Estimates for ideal, clean interfaces

| Compound | Method | Remark | Result |
|---|---|---|---|
| tetragonal FeGa3(101) covered by B2 TmTl(110) | ML-estimated r2SCAN+rVV10 | this method failed a lab check: work of separation | ideal work of separation (W_sep) 2.31 J/m^2 |
| I-42d CdSnAs2(110) on P-4m2 AlInAs2(112) [zincblende (110)] | ML-estimated r2SCAN+rVV10 | - | ideal work of separation (W_sep) 1.46 J/m^2 |
| Im-3m Ta(100) on Imm2 SrSi6N8(100) | ML-estimated r2SCAN+rVV10 | this method failed a lab check: work of separation | ideal work of separation (W_sep) 3.16 J/m^2 |
| Fd-3m Lu2Sn2O7(110) on P4/nmm LaOF(100) | ML-estimated r2SCAN+rVV10 | - | ideal work of separation (W_sep) 1.26 J/m^2 |
| face-centered cubic Pb(111) covered by tetragonal W2B(211) | ML-estimated r2SCAN+rVV10 | - | ideal work of separation (W_sep) 2.42 J/m^2 |
| P63/mmc WS2(0001) on P4/nmm BiOCl(001) | ML-estimated r2SCAN+rVV10 | - | ideal work of separation (W_sep) 0.24 J/m^2 |
| bcc Cr(110) covered by tetragonal Mo3B2(110) | ML-estimated r2SCAN+rVV10 | - | ideal work of separation (W_sep) 5.08 J/m^2 |
| cubic Si(100) covered by orthorhombic Ni2Si(001) | ML-estimated r2SCAN+rVV10 | this method failed a lab check: work of separation | ideal work of separation (W_sep) 3.1 J/m^2 |
| Pm-3m YB6(110) on Fm-3m Li2Te(110) | ML-estimated r2SCAN+rVV10 | this method failed a lab check: work of separation | ideal work of separation (W_sep) 1.08 J/m^2 |
| trigonal Er2O2Se(0001) covered by hexagonal Cr2AlC(0001) | ML-estimated r2SCAN+rVV10 | this method failed a lab check: work of separation | ideal work of separation (W_sep) 2.1 J/m^2 |
| F-43m NiMnSb(111) on R-3c Al2O3(0001) | ML-estimated r2SCAN+rVV10 | this method failed a lab check: work of separation | ideal work of separation (W_sep) 1.94 J/m^2 |
| Nb(110) on CaMoO4(112) (scheelite structure) | ML-estimated r2SCAN+rVV10 | this method failed a lab check: a work of adhesion's change between two substrates | separation work 2.02 J/m^2 |